- TlZnCrF6 (P312): ML-r²SCAN+U predicted VBM–CBM gap 3.91 eV
- a-Al₀.₇Ga₀.₃O₁.₅ on a 4H-SiC substrate: ML-r²SCAN with hybrid band edges (remark: a learned potential made the glass; this method failed a lab check) conduction band offset E_c(insulator) − E_c(semiconductor) 0.16 eV
- In₂MgGeP₄ (Pc, #7), (010) slab: ML-r²SCAN+rVV10 ionisation energy 5.50 eV
- Mn in the Ni matrix (T = 800 K): ML-r2SCAN meta-GGA segregation free energy at grain boundaries (ΔF_seg) -0.21 eV
- Sb₂Mg₄O₉ (Pbam, #55), interchange of one Sb atom and one Mg atom, charge: 0: ML-r²SCAN+U site-exchange energy for two neighboring atoms 2.24 eV
- indium phosphide (InP) (P6₃mc, #186), interstitial hydrogen atom (Hᵢ): an ML model of the study of a defect (r²SCAN+rVV10, against HSE06's band edges) (remark: further charges may be stable) defect formation energy at mid-gap under the most favorable growth conditions 1.73 eV
- monolayer PtSe2 on Au(100): ML-r²SCAN+rVV10 with HSE06 band edges (remark: this method failed a lab check) barrier height Φ_Bn 0.86 eV
- cesium metaborate (CsBO₂) (P4₁2₁2, #92), substitutional barium impurity at the cesium site (Ba_Cs): ML-HSE06 hybrid DFT (remark: further charges may be stable) trap level E_t − E_v (-/0) 5.87 eV
- a-Ga₀.₈Lu₀.₂O₁.₅ on a GaN substrate: ML-r²SCAN with hybrid band edges (remark: a learned potential made the glass; this method failed a lab check) conduction band offset E_c(insulator) − E_c(semiconductor) 0.57 eV
- amorphous Cu₄₈Zr₂₇Ti₁₅N₁₀: ML-r2SCAN meta-GGA (remark: a learned potential made the glass) energy of formation ΔE_f -0.35 eV atom⁻¹
- SnScAuSeS₂ (Cmcm, #63), (010) slab: ML-r2SCAN meta-GGA ionisation energy 4.90 eV
- CoBiBa₂Se₅ (Pnma, #62), neutral missing selenium atom (v_Se), Se-rich conditions: ML-r²SCAN+rVV10 energy of formation 1.39 eV
- ordered Ta₂.₅Nb₀.₅Sb (P4̄m2, #115): ML-r²SCAN+rVV10 α_V/3 at room temperature 6.5 ppm/K
- MnGd₂N₃ (Immm, #71), neutral missing nitrogen atom (v_N), N-rich conditions: ML-r2SCAN meta-GGA energy of formation 1.21 eV
- amorphous Al₀.₈₆Sc₀.₁₄O₀.₉₆₅N₀.₃₅₇: ML-r²SCAN with HSE06's shift (remark: a learned potential made the glass; this method failed a lab check) predicted Tauc-plot optical bandgap 4.70 eV
- P63/mmc Re(0001) on Fm-3m SrS(100): ML-r²SCAN+rVV10 with HSE06 band edges (remark: this method failed a lab check) barrier height Φ_Bn 0.50 eV
- Be4B on Ge(001): ML-r2SCAN meta-GGA interfacial energy γ 1.40 J m-2
- Ba4HfSn3O12 (I4mm), O migration by the vacancy mechanism, charge: -2, path: the easiest: ML-r²SCAN on a learned potential's paths E_mig 0.79 eV
- Ta₂AlC contact to β-Ga₂O₃ (001): ML-r²SCAN with HSE06 band edges (remark: this method failed a lab check) barrier height Φ_Bn -0.06 eV
- R-3m B6As(0001) on 4H SiC(10-10): ML-r²SCAN+rVV10 with HSE06 band edges valence band offset E_v(film) − E_v(substrate) -0.24 eV
- Sn₄In₂O₁₁ (P2₁/m, #11): ML-r²SCAN+rVV10, quasi-harmonic to first order mean linear thermal expansion coefficient at room temperature from r2SCAN 4.9 ppm/K
- calcium zirconate (CaZrO₃) (Pmc2₁, #26): ML-r²SCAN+rVV10, averaged at 300 K mean hole effective mass m_h* 3.5 m_0
- RuSi₂ (Cmce, #64), missing ruthenium atom (v_Ru): ML-r²SCAN with HSE06 band edges (remark: further charges may be stable) trap level E_t − E_v (0/+) 0.33 eV
- Ta₂PtS₆ homobilayer: ML-r²SCAN+rVV10 (remark: this method failed a lab check) work of separation W_sep 0.342 J m-2